A fitted model's guesses for materials that may not exist.

* Ba2MgWO6(110)/Cu3VSe4(110): ML-r²SCAN+rVV10 (remark: this method failed a lab check) work of separation 0.82 J/m2
* a-SnO2–ZrO2 (53 mol% SnO2, 47 mol% ZrO2): ML-r²SCAN+rVV10 (remark: a learned potential made the glass) Young's modulus 132 GPa
* amorphous SiO2/HfO2 with a mixed-oxide dipole layer (75% Li, 25% Eu): ML-r2SCAN (remark: a learned potential made the glass; this method failed a lab check; the HfO2 is largely crystalline) threshold voltage shift -0.770 V
* DyV2O6·4H2O (space group #15): ML-r²SCAN+U electron band mass 9.9 m₀
* Mg(0001)–A-type sesquioxide-structured La2O3(0001) interface: ML-r²SCAN+rVV10 (remark: this method failed a lab check) work of separation 0.72 J/m2
* TmN(100)/Sc2S3(001) junction: ML-r²SCAN+rVV10 with HSE06 band edges (remark: 4f levels left out) valence band offset Ev(TmN) − Ev(Sc2S3) 0.69 eV
* amorphous Al74Nb9B5Y12: ML-r2SCAN (remark: a learned potential made the glass) ΔEf -0.11 eV per atom
* In2Sc6Ca3Sb3Te4As2 (space group #156): ML-r2SCAN shear modulus G 35.4 GPa
* Nb2CO2 (space group #2): ML-HSE06 estimated band gap 0.00 eV
* a-(TiO2)0.497(SiO2)0.422(Ta2O5)0.081: ML-r²SCAN+rVV10 (remark: a learned potential made the glass) ρ 3.76 g/cc
* La2SiO5(100)/AlInP2(100) [zincblende (110)]: ML-r²SCAN+rVV10 (remark: this method failed a lab check) work of separation 1.16 J/m2
* hafnium copper silicide Hf2CuSi4 (space group #63): ML-r2SCAN free-carrier plasma frequency 3.40 eV
* amorphous Si69Sr15La12Ti4 oxynitride with 23% N: ML-r2SCAN (remark: a learned potential made the glass) formation energy E_f -2.63 eV per atom
* Sr2EuGe2O7 (space group P-421m): ML-GW (G0W0 from r²SCAN) estimated band gap 1.57 eV
* Sr4PtSe2S3 (space group Pmmn), (100) surface: ML-r2SCAN VBM depth below vacuum 4.03 eV
* Ga5Li2KPo4 (space group #119): ML-HSE06 with spin-orbit coupling where it matters, averaged at 300 K average hole effective mass (HSE06) 0.218 m₀
* calcium aluminum nitride Ca3Al2N4 (space group #52), (001) slab: ML-r²SCAN+rVV10 VBM depth below vacuum 3.04 eV
* rubidium hexabromoplatinate (space group #225): ML-r²SCAN+rVV10 K0 17.7 GPa
* As(0001)/ML SnS2 contact: ML-r²SCAN+rVV10 with HSE06 band edges (remark: this method failed a lab check) φBn 0.20 eV
* KZn2BO3Cl2 (space group #155), Be at the B position (Be_B): ML-HSE06 (remark: further charges may be stable) acceptor ionization energy (0/-) 1.24 eV
* amorphous La37In24Hf21Ti18 oxide: ML-r²SCAN with HSE06's shift (remark: a learned potential made the glass; this method failed a lab check) estimated Eg (Tauc) 4.44 eV
* W(110)–rutile-structured IrO2(110) interface: ML-r²SCAN+rVV10 (remark: this method failed a lab check) work of separation 4.07 J/m2
* Fm-3m NaCl(100) on F-43m LiAlSi(100): ML-r²SCAN+rVV10 with HSE06 band edges valence band offset Ev(NaCl) − Ev(LiAlSi) -4.96 eV
* rubidium dysprosium telluride RbDyTe2 (space group #166): ML-r²SCAN and r²SCAN+rVV10 ion-clamped dielectric constant 5.84